{"formula": "BiIn₂Mg₂Sr₂", "sg": "I4₁/amd, no. 141", "case": "(101) surface", "xc": "ML-r2SCAN meta-GGA", "surface energy [J/m²]": 0.64}
{"formula": "Rb₂Te₃As₂S₉", "sg": "P1, no. 1", "case": "(1-21) surface", "xc": "ML-r²SCAN+rVV10", "surface energy [J/m²]": 0.24}
{"formula": "In₆Zr₄Y₁₆Ba₂₄Si₅", "sg": "P1, no. 1", "case": "(111) surface", "xc": "ML-r2SCAN meta-GGA", "surface energy [J/m²]": 0.52}
{"formula": "W₃V₄Nb₂", "sg": "P-3m1, no. 164", "case": "(11-22) surface", "xc": "ML-r2SCAN meta-GGA", "surface energy [J/m²]": 3.02}
{"formula": "RhVNb₉Ti₂Zr₃", "sg": "F-43m, no. 216", "case": "(310) surface", "xc": "ML-DFT (PBEsol)", "surface energy [J/m²]": 2.26}
{"formula": "Ga₃CuO₆", "sg": "Imm2, no. 44", "case": "(010) surface", "xc": "ML-r2SCAN meta-GGA", "surface energy [J/m²]": 1.09}
{"formula": "TiSc₅N₄", "sg": "P-3m1, no. 164", "case": "(10-13) surface", "xc": "ML-r²SCAN+rVV10", "surface energy [J/m²]": 1.71}
{"formula": "SnBa₂Te₃", "sg": "C2/m, no. 12", "case": "(11-1) surface", "xc": "ML-r²SCAN+rVV10", "surface energy [J/m²]": 0.36}
{"formula": "Al2Mo3O12", "sg": "Pbcn", "case": "(010) surface", "xc": "ML-r²SCAN+U", "surface energy [J/m²]": 0.67}
{"formula": "Ga₂BeLa₂O₇", "sg": "P-42₁m, no. 113", "case": "(201) surface", "xc": "ML-r2SCAN meta-GGA", "surface energy [J/m²]": 1.14}
{"formula": "RbRh3O6", "sg": "C2/m", "case": "(10-1) surface", "xc": "ML-r2SCAN meta-GGA", "surface energy [J/m²]": 0.90}
{"formula": "Cu₃GeO₄", "sg": "P-6m2, no. 187", "case": "(10-10) surface", "xc": "ML-r2SCAN meta-GGA", "surface energy [J/m²]": 0.57}
{"formula": "RhGa₂BaH₈", "sg": "P4₂/mmc, no. 131", "case": "(100) surface", "xc": "ML-r2SCAN meta-GGA", "surface energy [J/m²]": 0.25}
{"formula": "Ir₂CrW", "sg": "I4/mmm, no. 139", "case": "(100) surface", "xc": "ML-r2SCAN meta-GGA", "surface energy [J/m²]": 2.94}
{"formula": "Pt2In2Te5", "sg": "P-3m1", "case": "(10-10) surface", "xc": "ML-r²SCAN+rVV10", "surface energy [J/m²]": 0.57}
{"formula": "Nb6W5Fe", "sg": "Immm", "case": "(114) surface", "xc": "ML-r2SCAN meta-GGA", "surface energy [J/m²]": 2.92}
{"formula": "Al₆La₄S₁₅", "sg": "C2/c, no. 15", "case": "(100) surface", "xc": "ML-r2SCAN meta-GGA", "surface energy [J/m²]": 0.55}
{"formula": "Sn₂MgTl₂S₄", "sg": "Iba2, no. 45", "case": "(101) surface", "xc": "ML-r2SCAN meta-GGA", "surface energy [J/m²]": 0.22}
{"formula": "NbO₅As", "sg": "P2₁2₁2₁, no. 19", "case": "(012) surface", "xc": "ML-r2SCAN meta-GGA", "surface energy [J/m²]": 0.97}
{"formula": "La₄C₂S", "sg": "R-3m, no. 166", "case": "(10-17) surface", "xc": "ML-r²SCAN+rVV10", "surface energy [J/m²]": 0.73}
{"formula": "SnRh₂Sb", "sg": "P2₁/c, no. 14", "case": "(100) surface", "xc": "ML-r²SCAN+rVV10", "surface energy [J/m²]": 1.49}
{"formula": "CaNa₂Se₂", "sg": "P-3m1, no. 164", "case": "(01-13) surface", "xc": "ML-r2SCAN meta-GGA", "surface energy [J/m²]": 0.41}
{"formula": "Au₄LaLi₃", "sg": "Im-3m, no. 229", "case": "(100) surface", "xc": "ML-r2SCAN meta-GGA", "surface energy [J/m²]": 0.77}
{"formula": "RuNaFr₂F₆", "sg": "Fm-3m, no. 225", "case": "(111) surface", "xc": "ML-r2SCAN meta-GGA", "surface energy [J/m²]": 0.36}
{"formula": "SrAl2O4", "sg": "Pnma", "case": "(210) surface", "xc": "ML-r2SCAN meta-GGA", "surface energy [J/m²]": 1.04}
{"formula": "Si₂Zr₆N", "sg": "P-3m1, no. 164", "case": "(11-20) surface", "xc": "ML-r2SCAN meta-GGA", "surface energy [J/m²]": 1.84}
{"formula": "SrLa2Fe2EuO8", "sg": "P4/mmm", "case": "(001) surface", "xc": "ML-r2SCAN meta-GGA", "surface energy [J/m²]": 1.04}
{"formula": "La₅Y₃₂Co₆Ge₂Pt₁₄", "sg": "P-3, no. 147", "case": "(0001) surface", "xc": "ML-r2SCAN meta-GGA", "surface energy [J/m²]": 1.00}
{"formula": "In₂SiSe₄", "sg": "I222, no. 23", "case": "(010) surface", "xc": "ML-r²SCAN+rVV10", "surface energy [J/m²]": 0.23}
{"formula": "Al₁₆Fe₇Zr₆", "sg": "Fm-3m, no. 225", "case": "(100) surface", "xc": "ML-r2SCAN meta-GGA", "surface energy [J/m²]": 2.02}
{"formula": "La2Cu2Zn", "sg": "Immm", "case": "(010) surface", "xc": "ML-r2SCAN meta-GGA", "surface energy [J/m²]": 0.99}
{"formula": "La6P2N", "sg": "P21/c", "case": "(100) surface", "xc": "ML-r²SCAN+rVV10", "surface energy [J/m²]": 0.88}